Neural-network predictions for real and hypothetical materials (not simulated directly).

When a neutral lanthanum vacancy defect in La$_3$AsO$_7$ [Cmcm] (La-rich growth conditions) is calculated with ML-r²SCAN, the unrelaxed formation energy E$_f$ is 15.3 eV.
We ran ML-r2SCAN+rVV10 on a neutral W vacancy in WMoSe4 [P-6m2] (W-rich) and found that its unrelaxed formation energy E$_f$ is 5.9 eV.